Estimates only: a machine-learned model predicted what each named method would give, and no value below is a calculation or measurement. Some random noise has been added.

[ML-estimated HSE06 hybrid DFT] The binding energy (positive if they attract) (between neutral defects) for the As_Ge–H_Ge center in Ge is about 1.4 eV.
What does ML-estimated r2SCAN meta-GGA give for the bulk-to-interface transfer energy (dopant energy at the best interface site minus that in the semiconductor) of interstitial C at the interface between a-HfTiO4 and silicon(001) (remark: an idealized interface; a learned potential made the glass)? -1.1 eV.
The value we adopt for the ML-estimated r2SCAN+rVV10 relaxed separation energy per unit area of the silver(111)/TaN-terminated ditantalum nitride (-12-11) (ε-Fe2N type) junction incorporating F at 11.8 atoms per nm² (remark: this method has passed no lab check, and failed one on pairs that react) is 0.5 J m-2.
The work of adhesion (energy per area to part the interface into relaxed surfaces, leaving the impurity where the energy is lower) for silver(111) on B-terminated ditungsten boride (001) (CuAl2 type) with 1.1e15 atoms/cm² of B between them (remark: this method has passed no lab check, and failed one on pairs that react), according to ML-estimated r2SCAN+rVV10, is 2.2 J m-2.
Note that the ML-estimated HSE06 hybrid DFT Eb for neutral pair from neutral constituents (positive = bound) for a Re dopant on a Ge site next to a Pt dopant on a Ge site (Re_Ge–Pt_Ge) in zinc blende Si₀.₅Ge₀.₅ (F4̄3m, ordered alloy phase) is about 0.3 eV.
Method: ML-estimated r2SCAN meta-GGA; property: work of separation (relaxed, with the impurity staying on whichever surface gives the lower energy); structure: bismuth(0001) bonded to Mo-terminated molybdenum diboride (0001) (rhombohedral molybdenum diboride type) with F at an areal density of 5.6 nm^-2 in between (remark: not checked against measurements); value: 0.7 J m-2.
We report the ML-estimated HSE06 hybrid DFT Eb for neutral defects (positive if bound) for interstitial Hf next to interstitial Mn in MgO (Fm-3m) as about 4.8 eV.
The short answer is that the ML-estimated r2SCAN meta-GGA dopant segregation energy (positive if the dopant prefers the semiconductor interior to every interface site) for a substitutional Ga atom at the lutetium/silicon(110) interface (remark: an idealized interface) is -0.60 eV.
For a system consisting of a substitutional Sb impurity adjacent to a substitutional Au impurity in diamond cubic Si (Fd$\bar{3}$m), the ML-estimated HSE06 hybrid DFT E$_{bind}$ (neutral pair from neutral constituents, positive = bound) is about 1.32 eV.
Within ML-estimated r2SCAN meta-GGA, the work of separation (relaxed separated slabs minus the joined interface, per unit area, with the impurity on its preferred side) for a film of antimony(0001) on lanthanum phosphate (010) (monazite type) with 1.0e15 H atoms per square centimetre at the interface (remark: not checked against measurements) comes to about 0.1 J m-2.
[ML-estimated HSE06 hybrid DFT] The binding energy (positive if they attract) (between neutral defects) for the La–vacancy complex (La_B–Va_N) in h-BN (P6₃/mmc) is 3.18 eV.
Property: interfacial dopant segregation energy; system: B on a host lattice site at the interface of Yb3Si5 (AlB2 type with ordered vacancies) on germanium(001) (remark: an idealized interface); ML-estimated r2SCAN meta-GGA value: -0.6 eV.
According to ML-estimated HSE06 hybrid DFT, the binding energy for neutral defects (isolated defects minus complex) for the Bi_O-Bi_O complex in cubic Y₂O₃ (No. 206) equals 1.1 eV.
Turning to an extra Fe atom between lattice sites at the a-Al2Mg2O5/silicon(001) interface (remark: an idealized interface; a learned potential made the glass), the ML-estimated r2SCAN meta-GGA best-site segregation energy amounts to about 0.23 eV.
The ML-estimated HSE06 hybrid DFT data give the association energy for neutral pair from neutral constituents (energy released on pairing) for a defect pair of a Ge dopant on a Ga site and a Ga vacancy defect in GaAs (gallium arsenide) as 1.9 eV.
The ML-estimated r2SCAN meta-GGA film-substrate work of separation (including relaxation, with the impurity remaining on the surface where it is more stable) for the titanium nitride (001)/titanium dioxide (100) (rutile structure) junction incorporating 8.6e14 atoms/cm² of C (remark: not checked against measurements) is 0.7 J m-2.
Within ML-estimated HSE06 hybrid DFT, the binding energy (positive if they attract) (between neutral defects) for a nearest-neighbor B_Ge–H_O pair in rutile germanium dioxide comes to 1.37 eV.
The ML-estimated HSE06 hybrid DFT functional places the complex binding energy for neutral defects (positive if bound) for N_Si–Ru_Ge in zinc blende SiGe (#216, ordered alloy) at 1.5 eV.
